Throughout this document, values are a machine-learned model's estimates of what the named functional would produce, not calculations or measurements. Some random noise has been added.

This section concerns a vacant site bordered by two Al and one In in substitutional positions in diamond cubic Si (Fd-3m), whose total association energy (energy released when the vacancy and all dopants come together, all species neutral) in estimated HSE is 4.3 eV.
We consider the complex formed when an extra Cl atom between lattice sites joins a vacancy with four Sb on neighbouring lattice sites in diamond-cubic germanium (Fd-3m), for which the estimated HSE interstitial binding energy (relative to the existing neutral cluster and a distant neutral interstitial, positive if bound) is about 1.40 eV.
The estimated r²SCAN+rVV10 prediction for the relaxed work of separation (cost per unit area of detaching the film, with the impurity on the more favourable face) of Nb (110) in contact with PtCoO2 (01-12) across an interface containing C at a dose of 5.8e14 cm^-2 (remark: this method has passed no lab check, and failed one on pairs that react) is 3.07 J m⁻².
The estimated r²SCAN data give the interface segregation energy (lowest-energy interface site minus semiconductor bulk site) for the S_Si substitutional defect located at the Si (111)/Zr5Si3 boundary (remark: an idealized interface) as about -3.3 eV.
Our estimated HSE estimate of the E_b for neutral defects (positive = bound) for interstitial Cu next to interstitial Pd in zinc-blende SiGe (F-43m, an ordered alloy) is 0.9 eV.
Estimated E_b (neutral pair from neutral constituents, positive = bound) for interstitial Cu next to interstitial Li in diamond cubic Si (Fd-3m) (estimated HSE): 0.5 eV.
Question: For a substitutional As atom where W meets Si (001) (remark: an idealized interface), what is the interface segregation energy (lowest-energy interface site minus semiconductor bulk site) in estimated r²SCAN? Answer: -0.8 eV.
The interface segregation energy (referenced to the dopant inside the semiconductor, negative if the best interface site attracts it) obtained with estimated r²SCAN for a single Mo interstitial at the ZrNi2Ga/Ge (110) interface (remark: an idealized interface) is -3.8 eV.
Estimated r²SCAN | substitutional N on the Si site at the Si (001) face beneath a layer of amorphous Al2Mg2O5 (remark: an idealized interface; a learned potential made the glass) | segregation energy (final minus initial energy as the dopant leaves the semiconductor interior for the best interface site) | -1.8 eV
What does estimated r²SCAN give for the segregation energy (negative when the best interface site is more stable than a site inside the semiconductor) of Ga on the Si sublattice at the Si (001) face beneath a layer of amorphous In0.8Nb0.2O1.7 (remark: an idealized interface; a learned potential made the glass)? 0.3 eV.
The estimated HSE value of the binding energy (energy released on pairing) for neutral pair from neutral constituents for Sn on Ge's site next to Sr on Si's site in zinc-blende SiGe (F-43m, an ordered alloy) is 0.3 eV.
What does estimated HSE give for the pairwise binding energy of 1L-WS2 with La at a site normally held by W sitting right next to one Sb atom in place of a host W atom (remark: all defects neutral)? about 1.4 eV.
For reference, the estimated HSE binding energy (positive if they attract) (between neutral defects) for a copper–iron defect pair (Cu_i–Fe_Hf) in ferroelectric orthorhombic hafnium oxide is 5.8 eV.
Based on estimated HSE, the E_bind (neutral pair from neutral constituents, energy cost of separating the pair) for the copper-zirconium pair (Cu_i–Zr_Ge) in zinc-blende Si0.5Ge0.5 (F-43m, ordered mixed crystal) is estimated at 1.1 eV.
The estimated r²SCAN value of the film-substrate work of separation (including relaxation, with the impurity remaining on the surface where it is more stable) for Tl (0001) deposited over 8.1 atoms of B per square nanometre on TaSi2 (10-11) (remark: not checked against measurements) is 0.73 J m⁻².
Note on C on Ge's site next to interstitial Zr in zinc-blende SiGe (F-43m, an ordered alloy): binding energy (neutral defects, energy released on pairing) with estimated HSE is about 0.3 eV.
Going by estimated r²SCAN, the bulk-to-interface transfer energy (dopant energy at the best interface site minus that in the semiconductor) for B at a site normally held by Si at the interface of Mg on Si (001) (remark: an idealized interface) should be about -0.82 eV.
